# Predictions of a model fitted to DFT for known or invented materials (not first-principles results)

* monoclinic K$_{3}$TaTe$_{2}$Se$_{2}$ [Cm]: ML-r²SCAN+rVV10 B$_{0}$ 16 GPa
* tetragonal ScMnFe$_{2}$C [P4/mmm]: ML-DFT-r2SCAN (remark: without LO-TO splitting) ω$_{max}$(Γ) 618 cm-1
* NaCrF4 [P21/c], (100) surface, from the bulk band edges: ML-r²SCAN+U ionization potential 6.1 eV
* V in W at 900 K: ML-DFT-r2SCAN grain boundary segregation free energy -0.2 eV
* Ir(111) on top of rhombohedral perovskite-type LaAlO$_{3}$(10−14): ML-r²SCAN+rVV10 with HSE06 band edges n-SBH 2.1 eV
* rhombohedral LaFe$_{8}$Co$_{4}$Ni$_{3}$ [R3m]: ML-DFT-r2SCAN ω$_{p}$ 3.7 eV
* monoclinic Zr$_{2}$NbC$_{2}$ [C2/m], neutral C vacancy (V$_{C}$), at the C-rich extreme: ML-DFT-r2SCAN formation energy 2.4 eV
* monoclinic Co$_{3}$F$_{8}$ [P2$_{1}$/c]: ML-r²SCAN+U shear modulus G 32 GPa
* monolayer α-In2Se3 (octahedral In down) on Cu(100): ML-r²SCAN+rVV10 unrelaxed W$_{sep}$ 1.6 J/m^2
* trigonal La$_{2}$O$_{3}$(01-11)/SrTe(100) interface: ML-r²SCAN+rVV10 with HSE06 band edges VBO (La$_{2}$O$_{3}$ − SrTe) -2.1 eV
* tetragonal CaIrPdGe$_{2}$ [I-4m2], (1110) facet: ML-DFT-r2SCAN workfunction 3.9 eV
* Zr2Ir4Zn3 [C2/m]: ML-DFT-r2SCAN predicted E$_{g}$ 0.0 eV
* tetragonal Sr$_{2}$OsO$_{6}$ [P4$_{2}$/mnm], (001) facet, from the bulk band edges: ML-DFT-HSE06 ionization potential 5.3 eV
* tetragonal MgSb$_{2}$O$_{4}$ [P4$_{2}$/mbc], Au atom occupying a Sb lattice site (Au$_{Sb}$): ML-DFT-HSE06 (remark: further charges may be stable) (+1/0) level relative to the valence band maximum 0.5 eV
* a-Sn$_{0.39}$Te$_{0.37}$Ge$_{0.24}$: ML-DFT-r2SCAN (remark: a learned potential made the glass) zero-frequency dielectric constant 38
* CsNaSm2S4 [P-1]: ML-r²SCAN and r²SCAN+rVV10 static dielectric constant 13
* hexagonal CaB$_{4}$Si$_{3}$O$_{13}$ [P6$_{3}$]: ML-DFT-r2SCAN hole effective mass m$_{p}$* 7 mₑ
* LaAl3Br12 [P3121]: ML-r²SCAN+rVV10 electron effective mass m* 48 mₑ
* Pb(001) on Sr2TiO4(001) (K2NiF4 structure): ML-r²SCAN+rVV10 (remark: this method failed a lab check) work of interfacial separation per unit area 0.5 J/m^2
* Ga(010) on top of orthorhombic perovskite-type LaInO$_{3}$(100): ML-r²SCAN+rVV10 with HSE06 band edges n-SBH 1.1 eV
* Ir [Fm-3m], dilute Mn solute: ML-DFT-r2SCAN solution energy referenced to the solute's elemental chemical potential -0.9 eV
* β-Al$_{0.5}$Ga$_{1.5}$O$_{3}$/β-Al$_{1.25}$In$_{0.25}$Ga$_{0.5}$O$_{3}$, strained to β-Al$_{0.75}$In$_{0.25}$GaO$_{3}$ (010): an ML model of a dielectric-dependent hybrid + SOC (remark: this method failed a lab check) VBO (β-Al$_{0.5}$Ga$_{1.5}$O$_{3}$ − β-Al$_{1.25}$In$_{0.25}$Ga$_{0.5}$O$_{3}$) 0.2 eV
* triclinic CaCuInTe$_{3}$ [P1], Cu-on-In antisite (Cu$_{In}$): ML-DFT-HSE06 (remark: further charges may be stable) (+1/0) level relative to the valence band maximum 0.0 eV
* tetragonal Ba$_{3}$CrO$_{5}$ [P4/ncc], absolute temperature 300 K: ML-DFT-r2SCAN lattice thermal conductivity κ$_{l}$ in the absence of isotopic disorder 1.0 W/(m K)
* trigonal NiAu$_{3}$O$_{6}$ [P3$_{1}$21]: ML-r²SCAN+U predicted E$_{g}$ 0.7 eV
* hexagonal Mn$_{3}$VZn$_{2}$O$_{10}$ [P6$_{3}$mc]: ML-r²SCAN+U electron effective mass m* 3 mₑ
* tetragonal Zn$_{2}$Si$_{5}$N$_{8}$ [P-42m], (102) facet: ML-DFT-r2SCAN ionization potential 5.6 eV
* monoclinic Ba$_{2}$B$_{4}$Se$_{13}$ [P2$_{1}$/c], N atom occupying a Se lattice site (N$_{Se}$): ML-r²SCAN with HSE06 band edges (remark: further charges may be stable) (0/-1) level relative to the valence band maximum 0.8 eV
* tetragonal CuSi [P4/nmm]: ML-DFT-r2SCAN B$_{0}$ 132 GPa
* a-Pb$_{0.5}$Ba$_{0.34}$B$_{0.16}$O$_{1.08}$: ML-r²SCAN with HSE06's shift (remark: a learned potential made the glass; this method failed a lab check) predicted optical band gap (Tauc) 2.7 eV
* tetragonal Pt$_{4}$Au$_{5}$ [I4/mmm], (001) facet: ML-RPBE E$_{ad}$ of N using RPBE 2.5 eV
* PtTe(0001)/ZrB$_{2}$(10-11): ML-r²SCAN+rVV10 (remark: this method failed a lab check) interface separation energy 1.4 J/m^2